{"compound": "MgSb2O6 (magnesium antimonate)", "space_group": "Amm2", "method": "ML-r2SCAN", "remark": "without LO-TO splitting", "highest optical phonon frequency at Γ [1/cm]": 814}
{"compound": "TiZr2O6", "space_group": "P4_2/mnm", "method": "ML-r2SCAN0", "remark": "without LO-TO splitting", "highest optical phonon frequency at Γ [1/cm]": 816}
{"compound": "Ti6Zr9Mg4Ca6O40", "space_group": "I4/mcm", "method": "ML-PBE0", "remark": "without LO-TO splitting", "highest optical phonon frequency at Γ [1/cm]": 871}
{"compound": "Al5GaO12", "space_group": "C2/m", "method": "ML-r2SCAN+U+rVV10", "remark": "without LO-TO splitting", "highest optical phonon frequency at Γ [1/cm]": 1025}
{"compound": "Bi4SnZn2TiO12", "space_group": "Pmn2_1", "method": "ML-r2SCAN+D4", "remark": "without LO-TO splitting", "highest optical phonon frequency at Γ [1/cm]": 750}
{"compound": "C8H23Cl2N3V", "space_group": "Cc", "method": "ML-r2SCAN+rVV10", "remark": "without LO-TO splitting", "highest optical phonon frequency at Γ [1/cm]": 3360}
{"compound": "AlYBa2O5", "space_group": "Cmc2_1", "method": "ML-r2SCAN", "remark": "without LO-TO splitting", "highest optical phonon frequency at Γ [1/cm]": 764}
{"compound": "NbScNiMgO6", "space_group": "R3", "method": "ML-r2SCAN+U", "remark": "without LO-TO splitting", "highest optical phonon frequency at Γ [1/cm]": 759}